Rough figures, taken from calculations and perturbed at random

approximate HSE06 run on β-Ga2O3 (C2/m), vacancy of O next to interstitial H (remark: the atom fills the vacancy) finished: binding energy (positive if they attract) (between neutral defects) = 0.42 eV
approximate HSE06 run on α-alumina, defect pair of an Al vacancy defect and La at the Al position (remark: La_Al–v_Al(+2) can rearrange into a lower defect; the host may rearrange around La_Al–v_Al(+2); La_Al–v_Al(0) can rearrange into a lower defect; the host may rearrange around La_Al–v_Al(0); La_Al–v_Al can rearrange into a lower defect) finished: transition level above valence band (+2/0) = 0.16 eV
approximate HSE06 run on aluminum nitride (AlN), defect pair of a N vacancy defect and B at the Al position (remark: B_Al–v_N(-3) can rearrange into a lower defect; B_Al–v_N can rearrange into a lower defect) finished: binding energy (positive if they attract) (B_Al(0) + v_N(-2) + e⁻ → B_Al–v_N(-3)) = 0.84 eV
approximate r2SCAN run on zincblende boron nitride, vacancy-assisted diffusion of substitutional C on N sites, charge state 0 finished: migration barrier (in all three dimensions) = 7.29 eV
approximate HSE06 run on alpha-quartz SiO2 (P3221), Ga on Si's site next to P on Si's site finished: binding energy (positive if they attract) (Ga_Si(0) + P_Si(+1) → Ga_Si–P_Si(+1)) = 0.89 eV
approximate HSE06 run on baddeleyite-type hafnium oxide, defect pair of an O vacancy defect and Ca at the Hf position (remark: the host may rearrange around Ca_Hf–v_O(+2); a lower state of Ca_Hf–v_O(+2) may be missing; the host may rearrange around Ca_Hf(0)) finished: binding energy (positive if they attract) (Ca_Hf(0) + v_O(+2) → Ca_Hf–v_O(+2)) = 0.99 eV
approximate HSE06 run on silicon (Si), defect pair of the Li interstitial and substitutional Au finished: transition level above valence band (+1/0) = 0.34 eV
approximate HSE06 run on 4H-silicon carbide (P63mc), defect pair of B at the C position and As at the Si position finished: binding energy (positive if they attract) (Fermi level at the conduction band's bottom) = 1.5 eV